{"compound": "1L GeS in contact with graphite", "method": "ML-r²SCAN+rVV10 with HSE06 band edges", "remark": "this method failed a lab check", "Schottky barrier Φn [eV]": 1.55}
{"compound": "InGaP (In fraction 0.875)–Zn0.6875Cd0.3125Se0.25Te0.75 heterointerface grown on In0.625Ga0.375P(110)", "method": "ML-HSE06 + spin-orbit coupling", "remark": "this method failed a lab check", "CBO (Zn0.6875Cd0.3125Se0.25Te0.75 − In0.875Ga0.125P) [eV]": 0.32}